ML-DFT (r2SCAN) gives a-SiO$_{2}$/TlO_x/a-HfO$_{2}$ (10.9×10¹⁴ Tl atoms/cm² in the interlayer) (remark: a learned potential made the glass; this method failed a lab check; the HfO2 is largely crystalline) a threshold voltage shift of -1.157 V.

ML-r2SCAN+rVV10 with HSE06 band edges predicts that Rb$_{i}$ in CsRbTe [P4$_{3}$2$_{1}$2] (remark: further charges may be stable) has a (1+/0) level relative to the valence band maximum of 2.71 eV.

ML-r2SCAN+rVV10 predicts that KTl3H16C12N36O12 [P-1] has an average electron effective mass of 8.1 mₑ.

an ML model of a dielectric-dependent hybrid + spin-orbit coupling gives the β-Al$_{0.25}$Ga$_{1.75}$O$_{3}$–β-Al$_{1.25}$In$_{0.25}$Ga$_{0.5}$O$_{3}$ heterointerface, pseudomorphic on β-Al$_{0.5}$In$_{0.25}$Ga$_{1.25}$O$_{3}$(001) (remark: this method failed a lab check) a ΔE$_{v}$ (β-Al$_{0.25}$Ga$_{1.75}$O$_{3}$ relative to β-Al$_{1.25}$In$_{0.25}$Ga$_{0.5}$O$_{3}$) of 0.23 eV.

ML-r2SCAN with HSE06's shift predicts that a-Al$_{0.51}$Sr$_{0.49}$O$_{0.628}$N$_{0.418}$ (remark: a learned potential made the glass; this method failed a lab check) has a predicted Tauc bandgap E$_{g}$ of 3.22 eV.

ML-DFT (r2SCAN) predicts that amorphous Zn51In25Mg24 oxide (remark: a learned potential made the glass) has a static relative permittivity ε$_{r}$ of 12.7.

ML-DFT (r2SCAN) gives amorphous 39.7In$_{2}$O$_{3}$·41.3ZnO·19Ga$_{2}$O$_{3}$ (remark: a learned potential made the glass) a static relative permittivity ε$_{r}$ of 14.5.

ML-hybrid DFT (HSE06) gives As$_{2}$Cu$_{2}$Ge$_{3}$S$_{9}$Te(11-20) surface [R3m] (from the bulk band edges) an IP of 5.56 eV.

ML-r2SCAN+rVV10 with HSE06 band edges predicts that a Cu$_{2}$SnTe$_{3}$ (010)/CaTe (100) Schottky contact (remark: this method failed a lab check) has an electron Schottky barrier of 1.37 eV.

ML-DFT (r2SCAN) predicts that amorphous Fe53Al23Co17W7 (remark: a learned potential made the glass) has a density of 7.78 g/cc.

ML-hybrid DFT (HSE06) predicts that Sr2NiIrZn6 [R-3m] has a predicted bandgap of 0.00 eV.

ML-DFT (r2SCAN) predicts that a solid solution of rhodium in palladium at a temperature of 800 K has a free energy of grain boundary segregation of -0.11 eV.